Within ML-r2SCAN+U, Pb12O29 (space group P-1) is found to have a DOS effective mass m_d* of the conduction band of 0.8 m₀.
Within ML-r2SCAN+U, monoclinic Zr2CrCsO6 (space group #15) is found to have a DOS effective mass m_d* of the conduction band of 7 m₀.
monoclinic InYSr2BaSe7 (space group #4) was studied in ML-r2SCAN+rVV10, where its DOS effective mass m_d* of the conduction band equals 1.1 m₀.
monoclinic NbMg2I6 (space group #12) was studied in ML-r2SCAN+U+rVV10, where its DOS effective mass m_d* of the conduction band equals 3 m₀.
Sn4OI6 (space group C2/m) was studied in ML-r2SCAN+rVV10, where its DOS effective mass m_d* of the conduction band equals 0.9 m₀.
Within ML-r2SCAN+rVV10, K4Si2Sn5Te6Se6 (space group P1) is found to have a DOS effective mass m_d* of the conduction band of 1.3 m₀.
orthorhombic MgScCsSe3 (space group #63) was studied in ML-r2SCAN+rVV10, where its DOS effective mass m_d* of the conduction band equals 2.2 m₀.
Within ML-r²SCAN, tetragonal NbTbSr2O6 (space group #87) is found to have a DOS effective mass m_d* of the conduction band of 2.0 m₀.
Within ML-r²SCAN, orthorhombic SnAgBiSe3 (space group #63) is found to have a DOS effective mass m_d* of the conduction band of 0.6 m₀.
triclinic Sb2OSe2 (space group #2) was studied in ML-r2SCAN+rVV10, where its DOS effective mass m_d* of the conduction band equals 0.7 m₀.
Within ML-r²SCAN, monoclinic ReNa3Cs2O6 (space group #4) is found to have a DOS effective mass m_d* of the conduction band of 4 m₀.
monoclinic PdCd2Rb2Cl8 (space group #12) was studied in ML-r2SCAN+rVV10, where its DOS effective mass m_d* of the conduction band equals 9 m₀.
Within ML-r²SCAN, tetragonal HfSrN2 (space group #122) is found to have a DOS effective mass m_d* of the conduction band of 0.6 m₀.
Within ML-r2SCAN+U+rVV10, orthorhombic In2Se3Cl (space group #31) is found to have a DOS effective mass m_d* of the conduction band of 0.6 m₀.
tetragonal TlCsGeO4 (space group #82) was studied in ML-r2SCAN+rVV10, where its DOS effective mass m_d* of the conduction band equals 0.6 m₀.
Within ML-r2SCAN+U+rVV10, tetragonal PbMoNa4Cl12 (space group #139) is found to have a DOS effective mass m_d* of the conduction band of 4 m₀.
Within ML-r2SCAN+U, tetragonal CoPbF4 (space group #140) is found to have a DOS effective mass m_d* of the conduction band of 2.4 m₀.
Within ML-r2SCAN+rVV10, C9H12CuTi2O7 (space group P-1) is found to have a DOS effective mass m_d* of the conduction band of 17 m₀.
Within ML-r²SCAN, triclinic BaH6Cl3F2 (space group #2) is found to have a DOS effective mass m_d* of the conduction band of 0.6 m₀.
tetragonal CaKCsBr4 (space group #107) was studied in ML-r2SCAN+rVV10, where its DOS effective mass m_d* of the conduction band equals 0.4 m₀.
Y2Tb4S9 (space group P-3c1) was studied in ML-r2SCAN+rVV10, where its DOS effective mass m_d* of the conduction band equals 3 m₀.
Within ML-r²SCAN, monoclinic TiCe2Ca3N6 (space group #12) is found to have a DOS effective mass m_d* of the conduction band of 7 m₀.
Within ML-r2SCAN+rVV10, orthorhombic YCsBaSe3 (space group #69) is found to have a DOS effective mass m_d* of the conduction band of 0.9 m₀.
Within ML-r²SCAN, tetragonal AlCs (space group #142) is found to have a DOS effective mass m_d* of the conduction band of 1.1 m₀.
Within ML-r²SCAN, monoclinic Lu2GeO5 (space group #15) is found to have a DOS effective mass m_d* of the conduction band of 0.4 m₀.
Within ML-r²SCAN, triclinic Mo6Lu3RbK2S8O16 (space group #2) is found to have a DOS effective mass m_d* of the conduction band of 6 m₀.
triclinic C12H20TeN10O6 (space group #2) was studied in ML-r2SCAN+rVV10, where its DOS effective mass m_d* of the conduction band equals 8 m₀.
monoclinic YSeO5H (space group #14) was studied in ML-r²SCAN, where its DOS effective mass m_d* of the conduction band equals 0.7 m₀.
trigonal Ir6CrTl2Rb2Se13 (space group #144) was studied in ML-r²SCAN, where its DOS effective mass m_d* of the conduction band equals 3 m₀.
Ba2Sr4Pu3Pt3O18 (space group P-1) was studied in ML-r²SCAN, where its DOS effective mass m_d* of the conduction band equals 5 m₀.
Within ML-r2SCAN+U, orthorhombic SrNiSnO9P2 (space group #62) is found to have a DOS effective mass m_d* of the conduction band of 0.6 m₀.
Within ML-r²SCAN, PbTiCO6 (space group P-31c) is found to have a DOS effective mass m_d* of the conduction band of 0.9 m₀.